compound  symmetry  system  theory  remark  (-/0) acceptor level below the conduction band [eV]
tetragonal Cu₄SiP₈  I4₁/a, no. 88  Se substituting for P  ML-DD-RSH-CAM  further charges may be stable  0.40
orthorhombic GeCaS₃  Pnma, no. 62  vanadium substituting for Ca  ML-DFT-HSE06  further charges may be stable  0.36
monoclinic SrAgScSe₃ (strontium silver scandium selenide)  C2/m, no. 12  Ga substituting for Sr  ML-DFT-HSE06  further charges may be stable  0.76
trigonal CaMgGaSiAs  P3m1, no. 156  interstitial As  ML-r2SCAN with HSE06 band edges  further charges may be stable  0.32
monoclinic Al₂Te₅ (aluminum telluride)  C2/m, no. 12  N substituting for Te  ML-DD-RSH-CAM  further charges may be stable  1.43
CaSiAs2  I-42d  Si on As's site  ML-DFT-HSE06  further charges may be stable  1.16
monoclinic YTaO₄ (yttrium tantalum oxide)  P2/c, no. 13  interstitial Ta  ML-DD-RSH-CAM  further charges may be stable  1.37
monoclinic MgScF₅ (magnesium scandium fluoride)  C2/c, no. 15  missing F atom  ML-r2SCAN with HSE06 band edges  further charges may be stable  0.96
ZnPtO2  P2/m  O vacancy  ML-DFT-HSE06  further charges may be stable  0.50
cubic AlAs (aluminum arsenide)  F-43m, no. 216  O substituting for As  ML-DD-RSH-CAM  further charges may be stable  0.64
tetragonal Cu₂CdGeSe₄  I-42m, no. 121  Al substituting for Ge  ML-DFT-HSE06  further charges may be stable  0.81
tetragonal SrClF  P4/nmm, no. 129  S substituting for F  ML-DFT-HSE06  further charges may be stable  4.14
monoclinic LiTa₃O₈ (lithium tantalum oxide)  C2/c, no. 15  H at an interstitial site  ML-DD-RSH-CAM  further charges may be stable  0.69
rhombohedral MoSeS  R3m, no. 160  N substituting for Se  ML-r2SCAN+rVV10 with HSE06 band edges  further charges may be stable  1.21
monoclinic Li₃Y₂TiS₆ (lithium yttrium titanium sulfide)  C2/m, no. 12  missing Li atom  ML-DFT-HSE06  further charges may be stable  1.66
monoclinic Mg₂Sn₂As₃P  C2, no. 5  Cr substituting for Sn  ML-r2SCAN with HSE06 band edges  further charges may be stable  0.62